Estimated by a model fitted to DFT

formula & method & remark & work of separation [J/m²] \\
\hline
γ-AgI(110) with a cubic YPt$_{3}$(110) overlayer & estimated r2SCAN+rVV10 & this method failed a lab check: work of separation & 1.6 \\
tetragonal La$_{2}$O$_{2}$Te(101) with a tetragonal HfO$_{2}$(101) overlayer & estimated r2SCAN+rVV10 & - & 0.8 \\